Output of a DFT surrogate for materials that may not exist (not calculations):

film of Ta2O5(100) on Ni3Ge(111); ML-r²SCAN+rVV10 (remark: this method failed a lab check); work of separation: 1.37 J/m2
Fm-3m Co2FeAl(111) on Fm-3m Cu(110), fit 4; ML-r²SCAN+rVV10 (remark: this method failed a lab check); work of separation: 4.07 J/m2
film of RuO2(100) on BeSiN2(010), coincidence cell 2; ML-r²SCAN+rVV10 (remark: this method failed a lab check); work of separation: 2.24 J/m2
Fm-3m RbBr(100) on I-42d SiO2(100), fit 2; ML-r²SCAN+rVV10 (remark: this method failed a lab check); work of separation: 0.99 J/m2
film of KMgF3(100) on YCu5(0001); ML-r²SCAN+rVV10 (remark: this method failed a lab check); work of separation: 0.95 J/m2
R3m GeTe(11-20) on P21212 Pd7Se4(010); ML-r²SCAN+rVV10 (remark: this method failed a lab check); work of separation: 1.64 J/m2
film of Y3Ge5(010) on MgAu(110); ML-r²SCAN+rVV10 (remark: this method failed a lab check); work of separation: 1.60 J/m2
film of Cd(0001) on B6P(01-12); ML-r²SCAN+rVV10 (remark: this method failed a lab check); work of separation: 1.77 J/m2
Cmce Bi2TeO6(010) on Pnma SrSnO3(010); ML-r²SCAN+rVV10 (remark: this method failed a lab check); work of separation: 2.06 J/m2
F-43m GaP(100) on I-4 Cu2ZnGeTe4(001); ML-r²SCAN+rVV10 (remark: this method failed a lab check); work of separation: 1.69 J/m2
film of ScS(100) on cubic TaN(100), coincidence cell 2; ML-r²SCAN+rVV10 (remark: this method failed a lab check); work of separation: 1.23 J/m2
Cmc21 BaMgF4(010) on Fd-3m Si(110); ML-r²SCAN+rVV10 (remark: this method failed a lab check); work of separation: 0.54 J/m2